Machine-learning estimates for possibly hypothetical materials (not simulated directly)

When Hf3 N3 Y1 (#214) is calculated with ML-r²SCAN, the formation energy per atom is -1.64 eV atom⁻¹. When SbAg2RuO6 (C2/c) is calculated with ML-r²SCAN, the formation energy per atom is -0.91 eV atom⁻¹. We ran ML-r2SCAN+rVV10 with HSE06 band edges on a Ru (10-11) contact to single-layer WSe$_{2}$ (remark: this method failed a lab check) and found that its Schottky barrier Φ$_{n}$ is 0.87 eV. We ran ML-HSE06 + SOC on the CdSe/Al$_{x}$In$_{1-x}$As (x = 0.5) heterojunction on a (001) InP substrate (remark: this method failed a lab check) and found that its VBO (CdSe − Al$_{0.5}$In$_{0.5}$As) is -0.49 eV. We ran ML-r2SCAN+U and HSE06 on Ba2 Np1 O4 (#139) and found that its static k value is 25.9. When Cr1 F6 Sc1 (#148) is calculated with ML-r2SCAN+U and HSE06, the static k value is 6.13. We ran ML-r²SCAN on Ga1 Pd8 Sn2 Y1 (#74) and found that its formation energy per atom is -0.61 eV atom⁻¹. We ran ML-r2SCAN with HSE06 band edges on interstitial H in beta-aluminium trifluoride (remark: further charges may be stable) and found that its (0/1-) acceptor level above the valence band is 7.55 eV. We ran ML-r2SCAN with HSE06's shift on amorphous Sr$_{0.55}$Hf$_{0.45}$O$_{0.802}$N$_{0.432}$ (remark: a learned potential made the glass; this method failed a lab check) and found that its estimated Tauc gap energy E$_{T}$ is 3.32 eV. We ran ML-r2SCAN+U on Mo1 O7 Si2 (#66) and found that its estimated E$_{g}$ is 3.30 eV. When Ca3 Pt8 Y1 (#160) is calculated with ML-r²SCAN, the Drude plasma energy ħΩ_p is 4.31 eV. When amorphous Sb$_{44}$Se$_{34}$S$_{22}$ is calculated with ML-r2SCAN+rVV10 (remark: a learned potential made the glass), the modulus of elasticity is 19.8 GPa.